Task: estimate the ML-DFT-HSE06 result for tetragonal Ca(HF2)2 (calcium hydrogen difluoride) [No. 137].
Answer: predicted band gap 10.02 eV

Q: What does ML-DFT-HSE06 give for tetragonal Ba3Sc2O7 [No. 139]?
A: The predicted band gap is 0.00 eV.